All results below come from a machine-learned surrogate that estimates what the named method would give; none is a calculation or measurement. Some random noise has been added.

For As substituting for Zn next to substitutional Na on the Zn site in wurtzite ZnO, we find the ML-estimated HSE06 pair binding strength (energy by which the neutral pair lies below its separate neutral constituents) to be about 2.79 eV.
Applied to Fe substituting for Ga next to the Au_i defect in GaN (remark: all defects neutral), ML-estimated HSE06 gives the defect-pair binding energy as 1.0 eV.
Using ML-estimated HSE06, we find that the pair binding energy for a complex of a single Ge atom replacing Zn and the Ga_Zn substitutional defect at nearest-neighbour separation in ZnSe (F-43m) (remark: all defects neutral) is 1.2 eV.
Note on the first-neighbour pair formed by one Pd atom in an interstitial position and O substituting for Se in zinc-blende ZnSe: association energy (energy released on pairing, with all species neutral) with ML-estimated HSE06 is about 1.0 eV.
System: a complex of the Pt-on-Zn substitution and one Na atom in an interstitial position at nearest-neighbour separation in ZnSe; functional: ML-estimated HSE06; pair binding energy (energy of the isolated neutral defects minus that of the neutral pair): 1.3 eV.
For the defect binding energy (pair and separate parts all uncharged, positive means bound) for a defect pair in zircon, ZrSiO4 with interstitial Ta next to the H_i defect, the ML-estimated HSE06 value is 1.3 eV.
